Task: estimate the ML model of a dielectric-dependent hybrid with spin–orbit coupling result for β-Al0.75Ga1.25O3/β-AlGaO3 on β-Ga2O3(010) (remark: this method failed a lab check).
Answer: conduction band offset of β-AlGaO3 with respect to β-Al0.75Ga1.25O3 0.31 eV

Task: estimate the ML model of a dielectric-dependent hybrid with spin–orbit coupling result for Ba0.5Pb0.5TiO3/strontium hafnate grown on Ba0.5Pb0.5TiO3(001) (remark: this method failed a lab check).
Answer: conduction band offset of SrHfO3 with respect to Ba0.5Pb0.5TiO3 2.47 eV

Task: estimate the ML model of a dielectric-dependent hybrid with spin–orbit coupling result for LaAl0.75Sc0.25O3/NaTa0.5Sb0.5O3 on Ca0.5Pb0.5Zr0.5Ge0.5O3(001) (remark: this method failed a lab check).
Answer: conduction band offset of NaTa0.5Sb0.5O3 with respect to LaAl0.75Sc0.25O3 -1.39 eV

Q: What does an ML model of a dielectric-dependent hybrid with spin–orbit coupling give for BiGaO3/KTa0.25Nb0.75O3 grown on SrTiO3(001) (remark: this method failed a lab check)?
A: The conduction band offset of KTa0.25Nb0.75O3 with respect to BiGaO3 is -0.90 eV.

Q: What does an ML model of a dielectric-dependent hybrid with spin–orbit coupling give for β-Al0.5In0.25Ga1.25O3/β-Al1.5In0.5O3 grown on β-Al0.5Ga1.5O3(001) (remark: this method failed a lab check)?
A: The conduction band offset of β-Al1.5In0.5O3 with respect to β-Al0.5In0.25Ga1.25O3 is 0.59 eV.

Task: estimate the ML model of a dielectric-dependent hybrid with spin–orbit coupling result for K0.5Na0.5Ta0.75Sb0.25O3/BiIn0.25Lu0.75O3 grown on AgNbO3(001) (remark: this method failed a lab check).
Answer: conduction band offset of BiIn0.25Lu0.75O3 with respect to K0.5Na0.5Ta0.75Sb0.25O3 0.74 eV

Task: estimate the ML model of a dielectric-dependent hybrid with spin–orbit coupling result for KNbO3/K0.5Ag0.5NbO3 on AgNbO3(001) (remark: this method failed a lab check).
Answer: conduction band offset of K0.5Ag0.5NbO3 with respect to KNbO3 0.09 eV

Task: estimate the ML model of a dielectric-dependent hybrid with spin–orbit coupling result for β-AlGaO3/β-Al0.25In0.25Ga1.5O3 grown on β-AlGaO3(001) (remark: this method failed a lab check).
Answer: conduction band offset of β-Al0.25In0.25Ga1.5O3 with respect to β-AlGaO3 -1.04 eV

Q: What does an ML model of a dielectric-dependent hybrid with spin–orbit coupling give for PbHf0.25Ge0.75O3/Ba0.5Sr0.5GeO3 grown on AgNbO3(001) (remark: this method failed a lab check)?
A: The conduction band offset of Ba0.5Sr0.5GeO3 with respect to PbHf0.25Ge0.75O3 is -2.19 eV.

Q: What does an ML model of a dielectric-dependent hybrid with spin–orbit coupling give for potassium niobate/strontium zirconate grown on Sr0.5Pb0.5Zr0.25Sn0.75O3(001) (remark: this method failed a lab check)?
A: The conduction band offset of SrZrO3 with respect to KNbO3 is 2.49 eV.

Task: estimate the ML model of a dielectric-dependent hybrid with spin–orbit coupling result for BiLuO3/La0.5Bi0.5LuO3 grown on NaTaO3(001) (remark: this method failed a lab check).
Answer: conduction band offset of La0.5Bi0.5LuO3 with respect to BiLuO3 0.12 eV

Task: estimate the ML model of a dielectric-dependent hybrid with spin–orbit coupling result for β-AlGaO3/β-Al0.75In0.25GaO3 on β-AlIn0.5Ga0.5O3(010) (remark: this method failed a lab check).
Answer: conduction band offset of β-Al0.75In0.25GaO3 with respect to β-AlGaO3 -0.52 eV